Estimated by a model fitted to DFT

hexagonal Ta<sub>3</sub>AlC<sub>2</sub> (0001)/trigonal Ge<sub>2</sub>As<sub>2</sub>Te<sub>5</sub> (0001) stack; ML-r2SCAN+rVV10 (remark: this method failed a lab check: work of separation); work of separation: 1.99 J/m²